tetragonal Ba$_{2}$Pd$_{9}$Zr in No. 123 | ML-r2SCAN meta-GGA | energy of the lowest-lying plasmon 9.0 eV
tetragonal Sr$_{2}$InRh$_{4}$P$_{3}$ in No. 115 | ML-r2SCAN meta-GGA | energy of the lowest-lying plasmon 15.4 eV
monoclinic Y$_{8}$MgRh$_{2}$ in No. 12 | ML-r2SCAN meta-GGA | energy of the lowest-lying plasmon 11.9 eV
RhCu in P63/mmc | ML-r2SCAN meta-GGA | energy of the lowest-lying plasmon 10.5 eV
AuSe2 in Pa-3 | ML-r2SCAN meta-GGA | energy of the lowest-lying plasmon 12.9 eV
Y3Hf3Ge2Au in P-6m2 | ML-r2SCAN meta-GGA | energy of the lowest-lying plasmon 14.8 eV
orthorhombic TaNbVMn in No. 44 | ML-r2SCAN meta-GGA | energy of the lowest-lying plasmon 15.2 eV
monoclinic La$_{3}$FeGa in No. 12 | ML-r2SCAN meta-GGA | energy of the lowest-lying plasmon 11.6 eV
tetragonal Sc$_{4}$SbBi$_{3}$ in No. 139 | ML-r2SCAN meta-GGA | energy of the lowest-lying plasmon 15.5 eV
orthorhombic YCr$_{5}$CdGe$_{2}$ in No. 62 | ML-r2SCAN meta-GGA | energy of the lowest-lying plasmon 15.8 eV
tetragonal TaMnPt$_{2}$ in No. 139 | ML-r2SCAN meta-GGA | energy of the lowest-lying plasmon 14.2 eV
ScAgCo2 in P4/mmm | ML-r2SCAN meta-GGA | energy of the lowest-lying plasmon 11.5 eV
tetragonal LaInZn$_{2}$ in No. 105 | ML-r2SCAN meta-GGA | energy of the lowest-lying plasmon 12.2 eV
Ca2LaPd in P4/nmm | ML-r2SCAN+rVV10 | energy of the lowest-lying plasmon 9.7 eV
rhombohedral CaMnNb$_{6}$Ga$_{2}$C$_{3}$ in No. 146 | ML-r2SCAN meta-GGA | energy of the lowest-lying plasmon 18.4 eV
YPt4 in Imma | ML-r2SCAN meta-GGA | energy of the lowest-lying plasmon 12.7 eV
orthorhombic TiRhSi$_{2}$ in No. 63 | ML-r2SCAN meta-GGA | energy of the lowest-lying plasmon 20.3 eV
rhombohedral ZnAlSb$_{2}$ in No. 155 | ML-r2SCAN+rVV10 | energy of the lowest-lying plasmon 14.9 eV
Ba6Ti2In3Ga4Bi3 in Amm2 | ML-r2SCAN meta-GGA | energy of the lowest-lying plasmon 10.6 eV
CaTiGa in P4/nmm | ML-r2SCAN meta-GGA | energy of the lowest-lying plasmon 13.1 eV
Ba3Ca3ScTiSn2 in Cmcm | ML-r2SCAN meta-GGA | energy of the lowest-lying plasmon 9.8 eV
monoclinic LaGa$_{7}$ in No. 12 | ML-r2SCAN meta-GGA | energy of the lowest-lying plasmon 13.5 eV
Nb2V2ZnGaMo2 in P-3m1 | ML-r2SCAN meta-GGA | energy of the lowest-lying plasmon 19.0 eV
tetragonal CrNi$_{2}$Zn in No. 123 | ML-r2SCAN meta-GGA | energy of the lowest-lying plasmon 12.8 eV
tetragonal Ca$_{3}$LaMg$_{4}$ in No. 123 | ML-r2SCAN meta-GGA | energy of the lowest-lying plasmon 10.1 eV
La3MgCuPdRh4 in Fddd | ML-r2SCAN meta-GGA | energy of the lowest-lying plasmon 10.5 eV
B2Si3Ga in Pmm2 | ML-r2SCAN meta-GGA | energy of the lowest-lying plasmon 15.1 eV
monoclinic Pb$_{5}$LaAs$_{6}$ in No. 12 | ML-r2SCAN meta-GGA | energy of the lowest-lying plasmon 13.8 eV
tetragonal Mg$_{14}$ScSn$_{7}$Bi in No. 123 | ML-r2SCAN+rVV10 | energy of the lowest-lying plasmon 12.6 eV
Ca2Zn2In3 in Cmcm | ML-r2SCAN meta-GGA | energy of the lowest-lying plasmon 11.5 eV
rhombohedral Ca$_{2}$Ir$_{3}$Ge in No. 166 | ML-r2SCAN meta-GGA | energy of the lowest-lying plasmon 13.7 eV
Pd4DySc3 in P4/mmm | ML-r2SCAN meta-GGA | energy of the lowest-lying plasmon 11.0 eV